Estimates, from a fitted model

At ambient conditions the ML-estimated bandgap of Ba2BiGaO5 (Cmc21, No. 36) is 3.38 eV.
The ML-estimated bulk modulus of AlSn4Au lies near 72 GPa.
props['PSeRu']['ML-estimated energy gap'] = '1.1 eV'
The standard ML-estimated forbidden gap of Cd0.4Co0.6Cl2 is 3.6 electronvolts.